Estimated by a model fitted to DFT

surrogate r²SCAN+rVV10 predicts that CoGe₂ (201) on Zr₅Si₃ (101̄0) has an ideal work of separation (W_sep) of 3.5 J/m². surrogate r²SCAN+rVV10 predicts that PdTe (101̄1) on MoP (101̄1) has an ideal work of separation (W_sep) of 2.2 J/m². surrogate r²SCAN+rVV10 gives LaPd₃ (110) on Ti₃AlC (110) an ideal work of separation (W_sep) of 4.8 J/m². surrogate r²SCAN+rVV10 predicts that V(110) on NbO(110) (niobium monoxide structure) (remark: this method has passed no lab check, and failed one on pairs that react) has a separation work of 4.1 J/m². surrogate r²SCAN+rVV10 predicts that P4/mbm Nb3Si2(100) on Fm-3m Pb(110) has an ideal work of separation (W_sep) of 2.1 J/m². surrogate r²SCAN+rVV10 gives LaRh₂ (111) on W₂C (010) an ideal work of separation (W_sep) of 3.8 J/m². surrogate r²SCAN+rVV10 predicts that hexagonal NbN (101̄0) on PtS (110) (remark: this method failed a lab check: work of separation) has an ideal work of separation (W_sep) of 1.3 J/m². surrogate r²SCAN+rVV10 gives AlTi₄N₃ (0001) on InAs (100) (remark: this method failed a lab check: work of separation) an ideal work of separation (W_sep) of 3.3 J/m². surrogate r²SCAN+rVV10 gives SrRuO₃ (010) on LaS (100) an ideal work of separation (W_sep) of 3.8 J/m². surrogate r²SCAN+rVV10 gives Ho (101̄1) on TaN (112̄0) [P6̄2m] an ideal work of separation (W_sep) of 3.6 J/m². surrogate r²SCAN+rVV10 predicts that KBr (100) on GaSb (110) has an ideal work of separation (W_sep) of 0.2 J/m². surrogate r²SCAN+rVV10 predicts that the Pt (001)–ZnAl₂O₄ (001) interface (remark: this method failed a lab check: a work of adhesion's change between two substrates) has a separation work of 1.6 J/m².